compound & symmetry & system & method & remark & result \\
\hline
(001) CaFe$_2$Si$_2$ surface & I4/mmm & - & ML-r2SCAN & - & work function φ 2.09 eV \\
ZrO$_2$-Ga$_2$O$_3$-TiO$_2$ glass (molar ratio 47.6:19:33.3) & - & - & ML-r2SCAN & a learned potential made the glass & static dielectric constant 20.4 \\
Ca6NiO8 & Fm-3m & - & ML-r²SCAN+U & - & electronic part of the relative permittivity (ε$_{el}$) 3.99 \\
CaAu$_5$ contact to AlGaN$_2$(10-10) & - & - & ML-r²SCAN with HSE06 band edges & this method failed a lab check & n-type Schottky barrier 1.90 eV \\
S$_{74}$Pt$_{14}$Zr$_{12}$ glass & - & - & ML-r2SCAN & a learned potential made the glass & mass density (ρ) 4.16 g/cm^3 \\
PtZn on AlN(0001) & - & - & ML-r2SCAN & - & interface energy E$_{int}$ 1.91 J/m² \\
Ti$_5$C$_2$ & C2/c & neutral vacancy on the C sublattice (V$_\text{C}$), C-rich limit & ML-r2SCAN & - & E$_{form}$ 2.92 eV \\
W$_8$MnAl & Cmmm & - & ML-r2SCAN & - & intraband plasma frequency 3.64 eV \\
Ru(0001)/Mg-terminated cubic perovskite-type KMgF$_3$(001) & - & - & ML-r²SCAN+rVV10 with HSE06 band edges & - & n-type Schottky barrier 4.68 eV \\
Si$_{84}$Ba$_{16}$ glass (2.244 g/cc) & - & - & ML-r²SCAN+rVV10 & a learned potential made the glass & formation energy -0.05 eV per atom \\
Zr₂TbAg intermetallic & P4/mmm & - & ML-r2SCAN & - & intraband plasma frequency 3.50 eV \\
amorphous Al59Na32C9 oxide & - & - & ML-r²SCAN+rVV10 & a learned potential made the glass & mass density (ρ) 2.65 g/cm^3 \\